Estimated by a model fitted to DFT

ML-estimated r²SCAN+rVV10 predicts that Mg(0001) on top of rutile-structured GeO2(100) (remark: this method failed a lab check: a work of adhesion's change between two substrates) has a W_sep of 2.12 J m-2.
ML-estimated r²SCAN+rVV10 predicts that cubic LaN(100) on cubic InP(100) has a W_sep of 1.23 J m-2.